Values estimated by a neural network for real and hypothetical materials.

At the ML-r2SCAN+rVV10 level, Y2GaBiTeS5 [P2_1] shows a DOS effective mass md* of the conduction band of 0.96 m_0. At the ML-r2SCAN level, NaSr3BiO6 [C2/c] shows a DOS effective mass md* of the conduction band of 0.50 m_0. According to ML-r2SCAN+rVV10, P10H24Ag2O2 [P2_1] has a DOS effective mass md* of the conduction band of 1.60 m_0. At the ML-r2SCAN level, La2ScCrSe6 [P2/c] shows a DOS effective mass md* of the conduction band of 1.17 m_0. At the ML-r2SCAN+rVV10 level, Li2CeGaO4 [P2/m] shows a DOS effective mass md* of the conduction band of 0.61 m_0. According to ML-r2SCAN, Ba2YbBiO6 [P-1] has a DOS effective mass md* of the conduction band of 6.0 m_0. According to ML-r2SCAN, Li6WSe6 [Pm] has a DOS effective mass md* of the conduction band of 1.79 m_0. According to ML-r2SCAN+rVV10, PuTcH36S32F2 [P1] has a DOS effective mass md* of the conduction band of 12.5 m_0. According to ML-r2SCAN, SrYLiS3 [Pnma] has a DOS effective mass md* of the conduction band of 0.73 m_0. At the ML-r2SCAN level, SrGa2Ge2O8 [C2/c] shows a DOS effective mass md* of the conduction band of 0.40 m_0. At the ML-r2SCAN+U level, AgMgCrF6 [P-31c] shows a DOS effective mass md* of the conduction band of 6.8 m_0. According to ML-r2SCAN+U, Sr7Sc6Ta2Si4O29 [P2_1/m] has a DOS effective mass md* of the conduction band of 1.87 m_0.